Values estimated by a neural network for real and hypothetical materials (not first-principles results).

formula, symmetry, system, theory, formation energy [eV]
CdMg2Se3, C2/m, "neutral missing selenium atom, Se-rich", ML-r²SCAN+rVV10, 3.17